The numbers that follow are not calculations or measurements: all are machine-learned estimates of what the specified method would give. Some random noise has been added.

For a pair of adjacent defects in litharge-type SnO comprising a single H interstitial and one Pt atom in an interstitial position (remark: all defects neutral), the pair binding energy at the surrogate HSE06 level of theory is 1.7 eV.
Within the surrogate HSE06 approximation, the defect-pair binding energy (all species neutral, positive for attraction) for a defect pair in crystalline InGaZnO4, with Ga and Zn ordered in rows with a vacancy left by a missing Ga atom next to the Bi-on-In substitution takes the value 3.10 eV.
The surrogate HSE06 data give the pair stabilization energy (energy saved by combining two neutral defects into a neutral complex) for F at an interstitial site directly beside interstitial B in HfSiO4 as about 6.74 eV.
For a defect pair in wurtzite GaN with one Te atom in place of a host N atom next to a single Al atom replacing Ga, the binding energy (separated minus paired, all defects neutral) at the surrogate HSE06 level of theory is 1.1 eV.
Density functional theory with surrogate HSE06 puts the pairwise binding energy for interstitial Ag in the first coordination shell of Au on the La sublattice in La2O3 (remark: all defects neutral) at 5.3 eV.
Evaluating the defect-pair binding energy for a defect pair in BN (P63/mmc) with one Ru atom in place of a host B atom next to a single Se atom replacing N (remark: all defects neutral) with surrogate HSE06 gives about 3.8 eV.
For reference, the surrogate HSE06 binding energy (energy released when two neutral defects form a neutral pair) for the Nb interstitial directly beside the Bi_O substitutional defect in HfO2 (P21/c) is 2.6 eV.
The table lists the surrogate HSE06 pairing energy (isolated neutral defects minus neutral pair, positive if bound) for the 1NN complex of one Sc atom in an interstitial position with the As_N substitutional defect in AlN (P63mc) as 0.9 eV.
Here the neutral complex binding energy for the Au interstitial adjacent to the F-on-S substitution in bulk 2H-WS2 is given by surrogate HSE06 as 1.0 eV.
With exchange and correlation described by surrogate HSE06, the pair binding energy (neutral charge states, negative if unbound) for P occupying one O site paired with a single Co interstitial at nearest-neighbour distance in Sc2O3 (Ia-3) is 3.92 eV.
The surrogate HSE06 prediction for the neutral binding energy (referenced to the two isolated neutral defects, positive if pairing is favoured) of the Se-on-C substitution directly beside a single Mn interstitial in 4H-SiC is about 0.9 eV.
Note on the Fe interstitial next to substitutional C on the S site in WS2 (P63/mmc): pair dissociation energy (energy needed to split the neutral pair into isolated neutral defects) with surrogate HSE06 is 2.16 eV.
For a system consisting of the C-on-As substitution and a single O atom replacing As in adjacent positions in the zinc-blende AlAs lattice, the surrogate HSE06 neutral-state binding energy is about 2.0 eV.
The surrogate HSE06 data give the defect-defect binding energy for Re at a site normally held by Sc and the H_O substitutional defect side by side in bixbyite Sc2O3 (remark: all defects neutral) as about 0.64 eV.
The surrogate HSE06 prediction for the complex binding energy (sum of the two neutral formation energies minus that of the neutral pair) of a pair of adjacent defects in SnO2 comprising the B_i defect and substitutional As on the O site is 1.5 eV.
With exchange and correlation described by surrogate HSE06, the pairwise binding energy for a single Hf atom replacing Cu directly beside an interstitial Ag atom in cuprite Cu2O (remark: all defects neutral) is 1.87 eV.
Estimated pairwise binding energy for a pair of adjacent defects in In0.5Ga0.5As, with In and Ga in alternate (001) planes (the real alloy is mostly random) comprising the Si_As substitutional defect and a single Ag interstitial (remark: all defects neutral) (surrogate HSE06): 0.87 eV.
